A (110)-oriented surface of C1 Th3 Zr1 (Pm-3m) was studied in ML-r²SCAN, where its work function equals 2.9 eV.